Estimates, from a fitted model

# ML-estimated hardness [gigapascals]; ML-estimated melting point [kelvin]; ML-estimated formation enthalpy [eV/atom]
AgB2I7 1.09 460 -0.15
TaNbFeH (tantalum niobium iron hydride) 9.2 1600 -0.21
AgScS2 (silver scandium sulfide) 1.93 1500 -1.43
Bi2.92Pb0.02Te1.01Se1.73S0.272O0.048 0.95 860 -0.28
Mn21Zn25 intermetallic 2.95 1100 -0.11
HoLa2TaO7 (holmium lanthanum tantalum oxide) 7.6 2500 -3.70
Pb0.95Fe0.01Nb1.99Ti0.05Ta0.01O6 4.68 1500 -2.54
NdCu3(OH)6Cl3 2.99 880 -1.37
TiGe 8.4 1800 -0.68
Co2VB4 15.0 2000 -0.49
KInP2S6 1.61 930 -0.70
SrLiErS3 (strontium lithium erbium sulfide) 2.74 1800 -2.22
SiW3 15.9 2800 -0.13
YbLiTe2 (ytterbium lithium telluride) 1.63 1400 -1.43
PdNdCuS3 (palladium neodymium copper sulfide) 3.08 1400 -1.21
PtSb0.228In0.342Bi1.35 3.86 970 -0.31